About these data: all values are estimated by a machine-learned model of the named method and are neither calculated nor measured. Some random noise has been added.

For a system consisting of Cd(0001) on V-ended VB2(0001) (aluminium diboride structure) with a sheet density of 1.9e14 Cr atoms per cm² where the two meet (remark: this method has passed no lab check, and failed one on pairs that react), the estimated r2SCAN+rVV10 work of separation (relaxed separated slabs minus the joined interface, per unit area, with the impurity on its preferred side) is about 2.9 J/m2.
Method: estimated r2SCAN; property: segregation energy (negative when the best interface site is more stable than a site inside the semiconductor); structure: Ru2Si on SiGe(001) with an extra Ru atom between lattice sites at the interface (remark: an idealized interface); value: -2.0 eV.
For an overlayer of Ir(111) on OsB2(110) (ruthenium diboride structure) with H at 0.55 monolayer coverage at the buried interface (remark: this method has passed no lab check, and failed one on pairs that react), we find the estimated r2SCAN+rVV10 interfacial work of separation to be 2.1 J/m².
Estimated binding energy (neutral pair relative to its separate neutral parts, positive if bound) for W on the Si sublattice in the first coordination shell of the Pt_Si substitutional defect in silicon (estimated HSE06): about 0.8 eV.
This section concerns Cu(111) in contact with Nb-ended NbB2(0001) (aluminium diboride structure) across an interface containing 13.4 O atoms per square nanometre (remark: this method has passed no lab check, and failed one on pairs that react), whose relaxed work of separation in estimated r2SCAN+rVV10 is about 1.23 J/m².
For reference, the estimated HSE06 pair dissociation energy (energy needed to split the neutral pair into isolated neutral defects) for a defect pair in bulk 2H-MoS2 with Mg at a site normally held by Mo next to one Cl atom in place of a host S atom is 2.01 eV.
The estimated r2SCAN functional places the bulk-to-interface transfer energy (dopant energy at the best interface site minus that in the semiconductor) for an interstitial Zn atom at the Si(111) face beneath a layer of YCu2 (remark: an idealized interface) at -2.36 eV.
As for the Mn interstitial at the interface of Si(111) with an overlayer of TiNi2Ga (remark: an idealized interface), the interfacial segregation energy (energy at the preferred interface site, taking the semiconductor interior as zero) with estimated r2SCAN comes out at -1.17 eV.
For the neutral-state binding energy for the O_Ge substitutional defect next to Cd substituting for Ge in Ge (Fd-3m), the estimated HSE06 value is about 2.0 eV.
Estimated r2SCAN puts the interfacial dopant segregation energy for one Ga atom in place of a host Si atom at the buried interface of Pt3Si-covered SiGe(001) (remark: an idealized interface) at -1.1 eV.
According to estimated r2SCAN+rVV10, the relaxed work of adhesion for the Pt(111)-on-spinel-type MgAl2O4(001) interface carrying an amount of H equivalent to 1.42 ML (remark: this method failed a lab check: a work of adhesion's change between two substrates) equals 0.5 J/m2.
Modelling the Ti (hcp)/Ge(110) interface with Au at an interstitial site (remark: an idealized interface) with estimated r2SCAN, one finds that the segregation energy (best interface site versus semiconductor bulk, negative values favour pile-up) is about -4.05 eV.
The predicted complex binding energy (sum of the two neutral formation energies minus that of the neutral pair) for a complex of Pd substituting for In and Zr at an interstitial site at nearest-neighbour separation in InP (F-43m), using estimated HSE06, is 1.9 eV.
Question: For the 1NN complex of substitutional Zn on the Si site with one Ru atom in an interstitial position in SiGe, ordered as zinc blende (the real alloy is random), what is the defect binding energy (pair and separate parts all uncharged, positive means bound) in estimated HSE06? Answer: 2.1 eV.
Going by estimated r2SCAN, the relaxed film-substrate work of separation for Al(001) on aluminium diboride-type MgB2(10-11) with B at a coverage of 1/2 ML between them (remark: not checked against measurements) should be about 2.14 J/m2.
The binding energy (energy released when two neutral defects form a neutral pair) for interstitial Al and Co at a site normally held by Si in adjacent positions in the SiGe, ordered as zinc blende (the real alloy is random) lattice, according to estimated HSE06, is 2.5 eV.
